Ta4Nb3V8W in P2/m | ML-r2SCAN | plasma frequency 4.10 eV